Estimates, from a fitted model

# ML-estimated dielectric constant; ML-estimated forbidden gap [electronvolts]; ML-estimated formation energy [eV per atom]; ML-estimated Debye temperature [kelvins]
MgPdO2: 10 1.47 -1.82 510
Zn3As2S6: 11 2.31 -0.58 250
CaCo2Hf2O12Sr4: 17 2.11 -2.99 450
Ta6Fe4F39: 6.4 3.34 -3.13 240
NdTb7O12: 15 4.68 -3.84 390
HBrO3: 6.9 5.10 -0.25 250
Ag1.54Li0.46MnO3: 13 1.54 -1.29 320
Ba0.55Sr0.45ZrO3: 47 5.08 -3.67 530